These calculated values have been blurred a little, so none is exact

β-Ga2O3, nearest-neighbor pair of substitutional S on the O sublattice and substitutional Li on the Ga sublattice
functional: approximate HSE06
remark: Li_Ga–S_O(+4) has rearranged away from the named sites
binding energy evaluated at mid-gap: 2.49 eV

zinc-blende GaAs (space group F-43m), N at an As site beside B replacing a Ga atom
functional: approximate HSE06
neutral binding energy: -0.33 eV

germanium, Bi at a site normally held by Ge as a nearest neighbour of C on the Ge sublattice
functional: approximate HSE06
binding energy of the neutral pair: 0.44 eV

α-quartz SiO2, single C atom replacing Si directly beside a single C atom replacing Si
functional: approximate HSE06
remark: the host may rearrange around C_Si–C_Si(-1)
charge-conserving binding energy for C_Si(0) + C_Si(0) + e⁻ → C_Si–C_Si(-1): 0.82 eV